# Approximate values from a learned model for known or invented materials (not simulated directly)

With ML-r2SCAN+rVV10, we obtain for a Rh(110) contact to α-In2Se3 monolayer (tetrahedral In down) a Wad (unrelaxed) of 2.8 J m-2.